Properties predicted by machine learning (not first-principles results):

With ML-r²SCAN+rVV10, we obtain for the (111) surface of HgGa2Se3 (Pmma) a surface energy of 0.4 J/m2.
Calculations on monoclinic ZnCrS3 (C2/c, No. 15) with ML-r2SCAN meta-GGA yield a bulk modulus of 76 GPa.
With ML-r²SCAN+rVV10, we obtain for strontium hafnate (001) covered by RbSmO2(0001) (remark: this method failed a lab check) a work of separation of 0.2 J/m².
Calculations on the point defect Ru_i in monoclinic Sr2PtSnO6 (P2_1/c, No. 14) (in the growth that favours it most) with ML-r²SCAN with HSE06 band edges (remark: further charges may be stable) yield a formation energy with Fermi level in mid gap of 6.0 eV.
With ML-r²SCAN+rVV10, we obtain for hexagonal carbon(0001) covered by HoHg(100) (remark: this method failed a lab check) a work of separation of 1.6 J/m².
Calculations on In10Sn2Pd5Ru2 (P4/mmm) with ML-r2SCAN meta-GGA (remark: without LO-TO splitting) yield a highest zone-center phonon of 198 cm-1.
Calculations on Pt3Ga on amorphous Al2O3 with ML-r2SCAN meta-GGA (remark: a learned potential made the glass; this method failed a lab check) yield an effective work function of 5.0 eV.
With ML-HSE06 hybrid DFT, we obtain for triclinic Na15Np3Se5S10(001) surface (P-1, No. 2) (from the bulk band edges) an ionization potential of 4.6 eV.
Calculations on tetragonal Sc3Zn2 (P4/mbm, No. 127) with ML-r2SCAN meta-GGA yield a plasma frequency of 2.6 eV.
With ML-r²SCAN+rVV10 with HSE06 band edges, we obtain for P6/mmm NbAu2(11-20) on P-3m1 CaO2H2(0001) (remark: this method failed a lab check) an electron barrier of 1.9 eV.
With ML-r²SCAN+rVV10, we obtain for the aluminum(111)–Fe2P-structured palladium silicide (10−11) interface (remark: this method failed a lab check) a work of separation of 2.5 J/m².
Calculations on non-crystalline Si0.64P0.36Ox with ML-r²SCAN+rVV10 (remark: a learned potential made the glass) yield a formation energy of -2.7 eV/atom.
Calculations on rhombohedral LaYBi6Te6 (R-3m, No. 166) with ML-r²SCAN+rVV10 yield a formation energy of -0.7 eV/atom.
Calculations on the a-HfO2–Rh3Zr interface with ML-r2SCAN meta-GGA (remark: a learned potential made the glass; this method failed a lab check) yield an effective work function of 4.3 eV.
Calculations on silicon(110) covered by NbCr2, with segregated Ge with ML-r2SCAN meta-GGA yield an interface energy of 0.4 J/m².
With ML-r2SCAN meta-GGA, we obtain for hexagonal YWB4 (P6/mmm, No. 191) a formation energy of -0.5 eV/atom.
With ML-r²SCAN+rVV10, we obtain for trigonal LiSb2As3(01-11) surface (P-3m1, No. 164) a work function of 4.5 eV.
With ML-r2SCAN meta-GGA, we obtain for Ni2Ge on 4H-SiC(000-1) an interface energy of 1.4 J/m².
With ML-r2SCAN meta-GGA, we obtain for the (113) surface of Pt4AgSi2 (P4/mmm) a work function of 5.1 eV.
Calculations on argon(110) on indium antimonide (110) with ML-r²SCAN+rVV10 with HSE06 band edges yield a valence offset (film less substrate) of -6.4 eV.
Calculations on triclinic Ba9Sr3Hf4Se20 (P-1, No. 2) with ML-r²SCAN and PBEsol+U yield an electronic permittivity of 6.7.
Calculations on tetragonal Hf3Cu (P4/mmm, No. 123) with ML-r2SCAN meta-GGA yield a shear modulus of 56 GPa.
Calculations on the K0.5Ag0.5Ta0.5Nb0.5O3/potassium niobate interface on a (001) KTaO3 substrate with an ML model of a dielectric-dependent hybrid with spin–orbit coupling (remark: this method failed a lab check) yield an electron barrier from the first layer into the second of -0.4 eV.
Calculations on the point defect V_C^0 in monoclinic Ta2C (C2/m, No. 12) (C-rich) with ML-r2SCAN meta-GGA yield a formation energy of 2.7 eV.
Calculations on an isolated Ni solute atom in Au with ML-r2SCAN meta-GGA yield a heat of solution from its element of 0.5 eV.
Calculations on cubic Zn5Cr12Ga15 (Fm-3m, No. 225) with ML-r2SCAN meta-GGA yield a shear modulus of 56 GPa.
Calculations on orthorhombic Y3Cu4Sn4 (Immm, No. 71) with ML-r2SCAN meta-GGA yield a plasma frequency of 3.1 eV.
With ML-DD-RSH-CAM, we obtain for the point defect Fe_Si in triclinic K2SiSe3 (P-1, No. 2) (remark: further charges may be stable) a transition level above valence band (+1/0) of 0.3 eV.
Calculations on rhombohedral Y3Al8Ag4SnRhAu (R3m, No. 160) with ML-r2SCAN meta-GGA yield a bulk modulus of 99 GPa.
With ML-r²SCAN+rVV10, we obtain for non-crystalline BaSiOx (Ba:Si = 86:14) (remark: a learned potential made the glass) a formation energy of -3.0 eV/atom.
With ML-r2SCAN meta-GGA, we obtain for monoclinic RbV2Cu2AsPdO12 (P2_1/c, No. 14) an electron effective mass of 11 m_e.
With ML-r2SCAN meta-GGA, we obtain for monoclinic TaVO5 (Pc, No. 7) a formation energy of -2.8 eV/atom.